Approximate values: calculated results with some random noise added.

In the case of Sc₃CoC₄/c-BN(001) (remark: this method failed its lab check), the n-type barrier height from approximate r2SCAN with HSE06 band edges is about 2.81 eV.
Based on approximate r²SCAN, the energy difference ΔE for Al-site substitution in the first In₀.₅Al₀.₅P atomic layer, measured from the main interface site for Sn substituting for Al, Ga or In at the In₀.₅Al₀.₅P/In₀.₅Ga₀.₅P(001) interface (incorporated dose: 1.55x10^14 at/cm2) is estimated at about 0.11 eV.
For reference, the approximate LDA (VASP, on a learned potential's structure) segregation energy normalised per defect for a Σ5(210) grain boundary in Ir with P at interstitial site 1 and B at interstitial site 2 (2-fold supercell) is about -1.83 eV.
Using approximate HSE06, we find that the segregation energy from bulk Si₀.₅Ge₀.₅ for Zn_Ge or Zn_Si at the Si₀.₅Ge₀.₅/Si(111) interface (incorporated dose: 1.95x10^14 at/cm2) (remark: the alloy is an ordered stand-in) is 0.0 eV.
Turning to N hopping between interstitial positions in hexagonal tungsten(IV) selenide (#194, bulk 2H, q=0, unpaired electrons: 1), the approximate r²SCAN migration barrier within the (0 0 1) plane amounts to 2.3 eV.
We report the approximate HSE06 pair binding energy (Fermi level at the host's own trapped hole's level, energy cost of separating the pair) for the complex formed by a Fe-for-Ga substitution and a C-for-O substitution in beta-gallia (#12) (remark: the host may rearrange around C_O–Fe_Ga(+6); C_O–Fe_Ga(+6) may not be converged; C_O(+5) may not be converged) as about 1.9 eV.
